Learned estimates of DFT results for possibly hypothetical materials (not calculations).

Formula, Space group, System, Theory, Energy of formation [eV]
zinc-blende SnSi, -, "neutral point defect V_Si, Si-rich limit", ML-DFT (r2SCAN), 2.1
tetragonal Cs3Ta2Ag24P7O36, #76, "neutral point defect V_Ta, Ta-rich limit", ML-DFT (r2SCAN), 12.9
ZnAl2B6, P6/mmm, "neutral B vacancy, B-rich", ML-DFT (r2SCAN), 1.3
orthorhombic ZrBi2Te3I2O14, #47, "neutral point defect V_Te, Te-rich limit", ML-DFT (r2SCAN), 4.3
orthorhombic KNpTeSe, #38, "neutral point defect V_Se, Se-rich limit", ML-DFT (r2SCAN), 4.7
tetragonal Ca4Y2S, #139, "neutral point defect V_Ca, Ca-rich limit", ML-r2SCAN+rVV10, 1.0
orthorhombic ZnAl2SiN4, #31, "neutral point defect V_N, N-rich limit", ML-DFT (r2SCAN), 5.9
Ca2Pd2Al, C2/c, "neutral Pd vacancy, Pd-rich", ML-DFT (r2SCAN), 2.3
tetragonal InAlSb2, #122, "neutral point defect V_In, In-rich limit", ML-r2SCAN+rVV10, 3.0
AcThPt2, R-3m, "neutral Pt vacancy, Pt-rich", ML-DFT (r2SCAN), 3.0
cubic Pb2Ir2O7, #227, "neutral point defect V_O, O-rich limit", ML-DFT (r2SCAN), 0.5
rhombohedral Y3SbTe6, #166, "neutral point defect V_Sb, Sb-rich limit", ML-r2SCAN+rVV10, 1.8
SrCu2Ge2Se3S3, P3121, "neutral S vacancy, S-rich", ML-DFT (r2SCAN), 1.8
CuCoS2, C2/m, "neutral Cu vacancy, Cu-rich", ML-DFT (r2SCAN), 0.5
orthorhombic Sr2ZnCoO4, #26, "neutral point defect V_O, O-rich limit", ML-DFT (r2SCAN), 4.5
monoclinic ZnAl10O16, #8, "neutral point defect V_O, O-rich limit", ML-DFT (r2SCAN), 5.9